# Estimates from a network trained on simulations for known or invented materials (not calculations)

When GeSi3Te4 (R3m) is calculated with ML-r2SCAN+rVV10, the Poisson's ratio ν is 0.188.

When intermetallic PdPtRh6 (P4/mmm, No. 123) is calculated with ML-r²SCAN, the density of states at the Fermi level is 1.37 per eV per atom.

When a neutral In vacancy defect in CuInTeO (I212121, No. 24) (under indium-rich conditions) is calculated with ML-r²SCAN, the formation energy without structural relaxation is 2.64 eV.

We ran ML-r2SCAN+rVV10 on KAu2GeSe4 (I-42m, No. 121) and found that its net magnetic moment μ is 0.000 μB per atom.

When tin manganese molybdenum oxide (SnMnMoO6) (P42nm, No. 102) (calculated at 300 K) is calculated with ML-r²SCAN, the 90% thermal conductivity accumulation frequency is 200 1/cm.

When Sc2(SeO3)3 (P-1, No. 2) is calculated with ML-r2SCAN shifted to the HSE06 gap, the long-wavelength Δn is 0.116.

When cesium scandium bismuth oxide (Cs2Sc2Bi2O7) (P-3m1, No. 164) is calculated with ML-r²SCAN, the effective electron mass in the c direction is 1.68 m_0.

We ran ML-r2SCAN+U shifted to the HSE06 gap on copper ruthenium vanadium oxide (Cu7RuV8O32) (P1, No. 1) and found that its RI at 589 nm is 2.97.